Machine-learning estimates, not calculations

{"formula": "film of δ-Ni2Si(100) on α2-Ti3Al(10-10)", "xc": "ML-r2SCAN+rVV10", "work of separation per unit area [J m⁻²]": 4.5}
{"formula": "film of AlB2-type YSi2(10-10) on tetragonal CuGaSe2(110)", "xc": "ML-r2SCAN+rVV10", "remark": "this method failed a lab check: work of separation", "work of separation per unit area [J m⁻²]": 0.7}
{"formula": "film of rhombohedral MoS2(0001) on rhombohedral SrCN2(11-20)", "xc": "ML-r2SCAN+rVV10", "work of separation per unit area [J m⁻²]": 0.4}
{"formula": "film of orthorhombic W2C(101) on pyrochlore Bi2Ru2O7(111)", "xc": "ML-r2SCAN+rVV10", "work of separation per unit area [J m⁻²]": 3.6}
{"formula": "film of A15 Nb3Au(100) on MoSi2-type TaNi2(112)", "xc": "ML-r2SCAN+rVV10", "work of separation per unit area [J m⁻²]": 4.6}
{"formula": "film of fcc Ag(100) on trigonal ZrTe2(0001)", "xc": "ML-r2SCAN+rVV10", "work of separation per unit area [J m⁻²]": 0.9}
{"formula": "P63/mmc Zr(0001) on I-42d CuGaS2(101)", "xc": "ML-r2SCAN+rVV10", "remark": "this method failed a lab check: work of separation", "work of separation per unit area [J m⁻²]": 2.6}
{"formula": "film of orthorhombic V2B3(010) on trigonal BaMg2P2(10-11)", "xc": "ML-r2SCAN+rVV10", "remark": "this method failed a lab check: work of separation", "work of separation per unit area [J m⁻²]": 1.6}
{"formula": "film of tetragonal NbPd3(112) on spinel Co3O4(111)", "xc": "ML-r2SCAN+rVV10", "remark": "this method failed a lab check: work of separation", "work of separation per unit area [J m⁻²]": 3.1}
{"formula": "film of tetragonal MnAl(001) on D03 Fe3Si(100)", "xc": "ML-r2SCAN+rVV10", "work of separation per unit area [J m⁻²]": 6}
{"formula": "film of rhombohedral Ni3C(01-12) on CsCl-type LiTl(110)", "xc": "ML-r2SCAN+rVV10", "work of separation per unit area [J m⁻²]": 2.6}
{"formula": "film of fcc Ag(110) on orthorhombic LiC(112)", "xc": "ML-r2SCAN+rVV10", "remark": "this method failed a lab check: work of separation", "work of separation per unit area [J m⁻²]": 0.9}
{"formula": "film of fcc Pd(111) on hexagonal Nb2AlC(0001)", "xc": "ML-r2SCAN+rVV10", "work of separation per unit area [J m⁻²]": 5.5}
{"formula": "Al3Sc(111)/C(0001) (graphite type) interface", "xc": "ML-r2SCAN+rVV10", "remark": "this method failed its lab check", "interface separation energy [J m⁻²]": 0.3}
{"formula": "film of L12 NbRh3(110) on orthorhombic CsPbBr3(010)", "xc": "ML-r2SCAN+rVV10", "remark": "this method failed a lab check: work of separation", "work of separation per unit area [J m⁻²]": 1.6}
{"formula": "film of cubic GaAs(110) on antifluorite Li2O(111)", "xc": "ML-r2SCAN+rVV10", "work of separation per unit area [J m⁻²]": 0.3}